Rough figures, taken from calculations and perturbed at random

Calculations on Ag on Zn's site next to Li on Zn's site in wurtzite ZnO (space group P63mc) with approximate HSE06 (remark: a level of Li_Zn(0) may be missing; Li_Zn probably holds its hole too weakly here) yield a binding energy (Fermi level at the valence band's top) of 0.78 eV.
With approximate HSE06, we obtain for a complex of a Sc_Zr substitution and substitutional Ta on the Zr sublattice in monoclinic ZrO2 a transition level for +2/+1 relative to the VBM of 0.28 eV.